non-crystalline 64.9GeO2–23.6Sc2O3–11.5Y2O3 (mol%)
functional: an ML model of a learned potential
volumetric mass density: 4.1 g/cm3

a-HfO2 covered by Ta3W
functional: ML-r2SCAN
remark: a learned potential made the glass
unrelaxed work of separation: 3.4 J/m^2

BaN2Si (space group Cmce, No. 64), magnesium-on-barium substitution, at the chemical potential limit most favorable to the defect
functional: ML-r2SCAN with HSE06 band edges
remark: further charges may be stable
defect formation energy at mid-gap: 1.7 eV

Ca3Ga3NbSi2O14 (space group P321), at 300 K
functional: ML-r2SCAN
isotope-pure lattice thermal conductivity (LTC): 1.2 W/(m K)